{"formula": "BaGeNb2O8", "sg": "C2/m, monoclinic", "xc": "an ML model of a calculation of effective masses (r2SCAN on HSE06's structure, without spin-orbit coupling)", "average effective mass of holes [m_0]": 2.68}
{"formula": "Y4SbMo3S10", "sg": "C2/m, monoclinic", "xc": "ML-r2SCAN+rVV10", "mh* [m_0]": 2.21}
{"formula": "MnN2H6Br2", "sg": "C2/m, monoclinic", "xc": "ML-r2SCAN+U+rVV10", "mh* [m_0]": 3.4}
{"formula": "AlGaCaSe4", "sg": "P4/nbm, tetragonal", "xc": "ML-r2SCAN+rVV10", "mh* [m_0]": 0.81}
{"formula": "ZrHfPo2H2Br2", "sg": "P2_12_12_1, orthorhombic", "xc": "ML-r2SCAN+rVV10", "mh* [m_0]": 0.59}
{"formula": "RbNa2YV2O8", "sg": "C2/c", "xc": "ML-r2SCAN", "mh* [m_0]": 6.0}
{"formula": "PbBaS2", "sg": "P2_1/c, monoclinic", "xc": "ML-r2SCAN+rVV10", "mh* [m_0]": 0.76}
{"formula": "NiInCaF6", "sg": "C2/c, monoclinic", "xc": "ML-r2SCAN+U", "mh* [m_0]": 8.7}